Calculated results with some random noise added

We ran approximate DFT-HSE06 on the (C_O–C_O) defect complex in o-hafnia [Pca2_1] (remark: a level of C_O–C_O may be missing) and found that its complex binding energy (positive if bound) for C_O′ + C_O′ → (C_O–C_O)′′ is 2.7 eV.